Task: estimate the ML-DFT (r2SCAN) result for F7 Rb3 Zn2 (space group I4/mmm, no. 139).
Answer: E_CB2 − E_CB1 1.65 eV

Task: estimate the ML-r2SCAN+rVV10 result for Be1 Cl10 Pd1 Tl4 (space group Fm3̄m, no. 225).
Answer: E_CB2 − E_CB1 0.48 eV

Task: estimate the ML-r2SCAN+rVV10 result for B17 H15 O4 P1 (space group P1, no. 1).
Answer: E_CB2 − E_CB1 0.24 eV

Q: What does ML-r2SCAN+rVV10 give for MnS3 (space group P1)?
A: The E_CB2 − E_CB1 is 0.26 eV.

Q: What does ML-r2SCAN+rVV10 give for Mg2 S1 Te1 (space group P3m1, no. 156)?
A: The E_CB2 − E_CB1 is 1.65 eV.

Q: What does ML-DFT (r2SCAN) give for Se12 Si3 Tb4 (space group P2₁/c, no. 14)?
A: The E_CB2 − E_CB1 is 0.00 eV.

Q: What does ML-DFT (r2SCAN) give for Ga7 S12 Tl3 (space group P2₁, no. 4)?
A: The E_CB2 − E_CB1 is 0.03 eV.

Q: What does ML-DFT (r2SCAN) give for Bi2 O6 Pd1 Zn1 (space group P2₁/c, no. 14)?
A: The E_CB2 − E_CB1 is 0.06 eV.

Task: estimate the ML-DFT (r2SCAN) result for K5 Se2 Te1 (space group I4/m, no. 87).
Answer: E_CB2 − E_CB1 2.74 eV

Q: What does ML-DFT (r2SCAN) give for Cl5 I7 Li8 Yb2 (space group Pbca, no. 61)?
A: The E_CB2 − E_CB1 is 0.11 eV.

Q: What does ML-r2SCAN+rVV10 give for Ba1 Cs2 S4 Th1 (space group P2/m, no. 10)?
A: The E_CB2 − E_CB1 is 0.59 eV.

Q: What does ML-DFT (r2SCAN) give for Cr2 H2 In2 O18 P4 Rb2 (space group P1̄, no. 2)?
A: The E_CB2 − E_CB1 is 0.21 eV.

Q: What does ML-r2SCAN+rVV10 give for Pb1 Se3 Zr1 (space group C2/m, no. 12)?
A: The E_CB2 − E_CB1 is 0.24 eV.

Task: estimate the ML-r2SCAN+rVV10 result for Ga1 I4 Sn1 (space group C2/m, no. 12).
Answer: E_CB2 − E_CB1 0.84 eV

Q: What does ML-DFT (r2SCAN) give for RaSiAs2S2O6 (space group P-1)?
A: The E_CB2 − E_CB1 is 0.21 eV.

Q: What does ML-r2SCAN+rVV10 give for Ba1 F12 V2 (space group I4₁/acd, no. 142)?
A: The E_CB2 − E_CB1 is 0.00 eV.